All values below are estimates from a machine-learned model of what the named method would give, not calculations or measurements. Some random noise has been added.

The estimated DFT (r2SCAN) data give the minimum segregation energy (interface minus semiconductor interior, at the most favourable site) for the C interstitial at an interface site in the a-Ta₀.₉Nb₀.₁O₂.₅/Si(100) stack (remark: an idealized interface; a learned potential made the glass) as -0.5 eV.
Method: estimated DFT (r2SCAN); property: interface segregation energy (lowest-energy interface site minus semiconductor bulk site); structure: an interstitial Co atom at the plane of contact between LaIr₂ and Si(110) (remark: an idealized interface); value: -2.7 eV.
Next is the Ta_i defect at the interface of CuTe (relaxed from COD 1526237) on Si(100) (remark: an idealized interface), where estimated DFT (r2SCAN) puts the energy of segregation (dopant at the optimal interface site minus dopant in the semiconductor) at -0.3 eV.
Density functional theory with estimated DFT (r2SCAN) puts the segregation energy (minimum dopant energy over interface sites minus its energy within the semiconductor) for interstitial Ni in the interfacial region of LaGe/Ge(110) (remark: an idealized interface) at -1.6 eV.
We report the estimated DFT (r2SCAN) minimum segregation energy (interface minus semiconductor interior, at the most favourable site) for the Hf_i defect where Mg (hcp) meets SiGe(100) (remark: an idealized interface) as about -2.8 eV.
Note on an extra Nb atom between lattice sites at the plane of contact between Lu and SiGe(100) (remark: an idealized interface): bulk-to-interface transfer energy (dopant energy at the best interface site minus that in the semiconductor) with estimated DFT (r2SCAN) is -1.3 eV.
The entry for an extra Na atom between lattice sites at the interface that Si(111) forms with Cr₃Ga (remark: an idealized interface) records the estimated DFT (r2SCAN) best-site segregation energy as -0.4 eV.
Density functional theory with estimated DFT (r2SCAN) puts the bulk-to-interface segregation energy for a single Cu interstitial at the buried interface of TaN (rock salt)-covered Si(111) (remark: an idealized interface) at about -1.1 eV.
If you need the segregation energy for an extra Sc atom between lattice sites at the interface of Nb₆C₅ on Si(111) (remark: an idealized interface), estimated DFT (r2SCAN) gives -2.4 eV.
For reference, the estimated DFT (r2SCAN) segregation energy (minimum dopant energy over interface sites minus its energy within the semiconductor) for the Zr_i defect at the Ge(100) face beneath a layer of Os (remark: an idealized interface) is -3.36 eV.
Here the segregation energy for S at an interstitial site at the interface of Ge(110) with an overlayer of Sr₅Ge₃ (remark: an idealized interface) is given by estimated DFT (r2SCAN) as about -4.1 eV.
In this work, the segregation energy (energy change on moving the dopant from inside the semiconductor to its most stable interface site) for an extra Nb atom between lattice sites at the Si(110) face beneath a layer of Pb (remark: an idealized interface) at the estimated DFT (r2SCAN) level is -1.67 eV.
In this work, the dopant segregation energy (best interface site relative to the semiconductor interior, negative if the interface is preferred) for N at a site normally held by Si where Ti meets SiGe(110) (remark: an idealized interface) at the estimated DFT (r2SCAN) level is -3.6 eV.
Within estimated DFT (r2SCAN), the bulk-to-interface transfer energy (dopant energy at the best interface site minus that in the semiconductor) for the Al_Si substitutional defect sitting between the ZrW₂ film and the Si(100) surface (remark: an idealized interface) comes to -1.4 eV.
Modelling a substitutional B atom at the plane of contact between TiAl₃ and Si(111) (remark: an idealized interface) with estimated DFT (r2SCAN), one finds that the segregation energy (final minus initial energy as the dopant leaves the semiconductor interior for the best interface site) is -0.9 eV.
Property: best-site segregation energy (interface minus semiconductor interior); system: a substitutional Be atom located at the Si(111)/Al boundary (remark: an idealized interface); estimated DFT (r2SCAN) value: about -1.54 eV.
